Estimated by a model fitted to DFT

Q: What does estimated r²SCAN+rVV10 give for P-6m2 ZrTe(10-11) on C2/c Pd5B2(100)?
A: The work per unit area to separate the interface into two free surfaces is 3 J/m2.

Q: What does estimated r²SCAN+rVV10 give for orthorhombic BaTiO3(010) grown on hexagonal Si3N4(10-10)?
A: The work per unit area to separate the interface into two free surfaces is 1.7 J/m2.

Q: What does estimated r²SCAN+rVV10 give for Th(100) grown on SrMg2N2(10-11) (remark: this method failed a lab check: work of separation)?
A: The work per unit area to separate the interface into two free surfaces is 1.4 J/m2.

Q: What does estimated r²SCAN+rVV10 give for AgAlTe2(110) grown on CuSbS2(100)?
A: The work per unit area to separate the interface into two free surfaces is 0.4 J/m2.

Q: What does estimated r²SCAN+rVV10 give for RuAl(110) bonded to SrO(110) (rock salt type) (remark: this method failed a lab check: a work of adhesion's change between two substrates)?
A: The reversible work per unit area to separate the interface into two free surfaces is 1.5 J/m2.

Q: What does estimated r²SCAN+rVV10 give for InGaO3(0001) grown on rhombohedral BaTiO3(11-20)?
A: The work per unit area to separate the interface into two free surfaces is 1.4 J/m2.

Q: What does estimated r²SCAN+rVV10 give for Cmcm CsCuO(110) on P-4m2 HgCdTe2(100) [zincblende (110)]?
A: The work per unit area to separate the interface into two free surfaces is 0.3 J/m2.

Task: estimate the estimated r²SCAN+rVV10 result for CoAl(110) bonded to WB(112) (α-MoB type) (remark: this method has passed no lab check, and failed one on pairs that react).
Answer: reversible work per unit area to separate the interface into two free surfaces 3.9 J/m2